# Neural-network predictions for materials that may not exist (not first-principles results)

- AgO₃V in Cm, monoclinic, N_O defect: ML-r²SCAN with HSE06 band edges (remark: further charges may be stable) (+/0) thermodynamic transition level above the valence band edge 0.72 eV
- Ba₂O₇Si₂Zn in C2/c, monoclinic, Zn_Ba defect: ML-r²SCAN with HSE06 band edges (remark: further charges may be stable) (+/0) thermodynamic transition level above the valence band edge 1.01 eV
- AgCo₅O₈ in I4̄m2, tetragonal, Cl_O defect: ML-r²SCAN with HSE06 band edges (remark: further charges may be stable) (+/0) thermodynamic transition level above the valence band edge 1.92 eV
- HgO₂Zn in R3̄m, rhombohedral, Cl_O defect: ML-r²SCAN with HSE06 band edges (remark: further charges may be stable) (+/0) thermodynamic transition level above the valence band edge 1.95 eV
- PRuSe in P2₁/c, monoclinic, Cl_Se defect: ML-r²SCAN with HSE06 band edges (remark: further charges may be stable) (+/0) thermodynamic transition level above the valence band edge 0.38 eV
- Na₆S₄Se₈Si₃Zn₃ in I4̄2m, tetragonal, F_Se defect: ML-r²SCAN with HSE06 band edges (remark: further charges may be stable) (+/0) thermodynamic transition level above the valence band edge 2.25 eV
- Cl₂NbSe₂ in P1̄, triclinic, O_Cl defect: ML-r²SCAN+rVV10 with HSE06 band edges (remark: further charges may be stable) (+/0) thermodynamic transition level above the valence band edge 0.32 eV
- CaYF5 in C2/c, Ca on Y's site: ML-DD-RSH-CAM (remark: further charges may be stable) (+/0) thermodynamic transition level above the valence band edge 1.97 eV
- TeO3N2H6Se in P-1, H vacancy: ML-r²SCAN+rVV10 with HSE06 band edges (remark: further charges may be stable) (+/0) thermodynamic transition level above the valence band edge 1.00 eV
- Al₃GaN₄ in Pm, monoclinic, Si_Ga defect: ML-r²SCAN with HSE06 band edges (remark: further charges may be stable) (+/0) thermodynamic transition level above the valence band edge 4.89 eV
- CsAcTe2 in P63/mmc, interstitial H: ML-r²SCAN with HSE06 band edges (remark: further charges may be stable) (+/0) thermodynamic transition level above the valence band edge 1.24 eV
- AsAuO₄ in C2/c, monoclinic, F_O defect: ML-HSE (remark: further charges may be stable) (+/0) thermodynamic transition level above the valence band edge 1.86 eV
- FSeTl in P2₁/m, monoclinic, V_F defect: ML-HSE (remark: further charges may be stable) (+/0) thermodynamic transition level above the valence band edge 1.28 eV
- Ag₃Cu₃P₂S₈ in P1, triclinic, Cl_S defect: ML-r²SCAN with HSE06 band edges (remark: further charges may be stable) (+/0) thermodynamic transition level above the valence band edge 1.01 eV
- Ag2CdGeS4 in I-42m, Eu on Cd's site: ML-r²SCAN with HSE06 band edges (remark: further charges may be stable) (+/0) thermodynamic transition level above the valence band edge 0.53 eV
- As₂GaGeIn in Imm2, orthorhombic, Si_In defect: ML-r²SCAN with HSE06 band edges (remark: further charges may be stable) (+/0) thermodynamic transition level above the valence band edge 0.62 eV
- Ba₃BeO₉Ta₂ in P3̄m1, trigonal, Be_Ba defect: ML-r²SCAN with HSE06 band edges (remark: further charges may be stable) (+/0) thermodynamic transition level above the valence band edge 0.92 eV
- Sr2Zn2AsP2 in C2/m, As on Zn's site: ML-r²SCAN with HSE06 band edges (remark: further charges may be stable) (+/0) thermodynamic transition level above the valence band edge 0.40 eV
- Br₄Ca₂F₁₄Rb₂Sn₃ in Pnma, orthorhombic, Caᵢ defect: ML-r²SCAN with HSE06 band edges (remark: further charges may be stable) (+/0) thermodynamic transition level above the valence band edge 3.29 eV
- CeK₂Li₂O₄ in C2/m, monoclinic, V_O defect: ML-HSE (remark: further charges may be stable) (+/0) thermodynamic transition level above the valence band edge 3.33 eV
- GeHf₃O₈ in I4̄2m, tetragonal, Hfᵢ defect: ML-DD-RSH-CAM (remark: further charges may be stable) (+/0) thermodynamic transition level above the valence band edge 5.34 eV
- double perovskite La₂MgO₆Ti, vanadium incorporated on the Ti sublattice: ML-r²SCAN with HSE06 band edges (remark: further charges may be stable) (+/0) thermodynamic transition level above the valence band edge 2.58 eV
- Cd3SiO5 in P4/nmm, Cl on O's site: ML-HSE (remark: further charges may be stable) (+/0) thermodynamic transition level above the valence band edge 2.51 eV
- Ba4Ta2O9 in P63/m, Cl on O's site: ML-DD-RSH-CAM (remark: further charges may be stable) (+/0) thermodynamic transition level above the valence band edge 5.53 eV